ML estimates (not first-principles results):

aluminum zinc magnesium hafnium oxide glass (Al0.68Zn0.18Mg0.1Hf0.04O1.38)
functional: ML-r²SCAN with HSE06's shift
remark: a learned potential made the glass; this method failed a lab check
estimated Tauc band gap: 4.7 eV

Cs2RbMnCl6 (cesium rubidium manganese chloride) (I4/mmm)
functional: ML-r²SCAN+U+rVV10
CBM effective mass: 2.3 m₀

amorphous Si69Ta25Ti6 oxynitride with 32% N
functional: an ML model of a learned potential
mass density: 4.0 g/cm^3

crystalline Mo3ScN4 gate electrode on a-HfO2
functional: ML-DFT (r2SCAN)
remark: a learned potential made the glass
ideal work of separation with unrelaxed surfaces: 2.2 J m-2

C4H4ClNOS (P21/c), (100) face
functional: ML-r²SCAN+rVV10
ionization potential (IP): 5.7 eV

CuMgMo2N3 (copper magnesium molybdenum nitride) (Pc)
functional: ML-DFT (r2SCAN)
enthalpy of formation: -0.6 eV per atom

AlxGa1−xAs (x = 0.25)–InxGa1−xP (x = 0.6875) heterointerface, coherently strained to (001)-oriented GaP
functional: ML-HSE06 + SOC
remark: this method failed a lab check
CBO (In0.6875Ga0.3125P relative to Al0.25Ga0.75As): -0.2 eV

IrPb3S (iridium lead sulfide) (P4/nmm)
functional: ML-hybrid DFT (HSE06)
estimated VBM–CBM gap: 0.0 eV